Estimated by a model fitted to DFT

- SnO2(101)/InN(10-10) interface: surrogate r2SCAN+rVV10 work of interfacial separation 1.49 J/m2
- P-3m1 Ta2C(01-11) on Cmcm CaPtO3(010): surrogate r2SCAN+rVV10 (remark: this method failed a lab check: work of separation) work of interfacial separation 2.97 J/m2
- P63/mmc NbSe2(0001) on P6/mmm ThNi2(10-11): surrogate r2SCAN+rVV10 work of interfacial separation 1.9 J/m2
- TbAs(100)/monoclinic MoO2(010) interface: surrogate r2SCAN+rVV10 work of interfacial separation 1.18 J/m2